* KBa3Sn2TaO10 [P4/nmm]: ML-r2SCAN total integrated IR intensity 14583 km/mol
* Sr3Cu3Sb4 [I-43d]: ML-r2SCAN shifted to the HSE06 gap lowest photon energy with direct absorption coefficient α$_{dir}$ ≥ 1 μm⁻¹ 0.7 eV
* Al$_5$Tl$_2$ [I$\bar{4}$3m]: ML-r2SCAN ρ·λ 10 ×10⁻¹⁶ Ω m²
* Ag$_4$Na$_2$CsB$_7$O$_{14}$ [P$\bar{1}$]: ML-r2SCAN + SOC spin-splitting parameter α of the conduction band 0.000 eV Å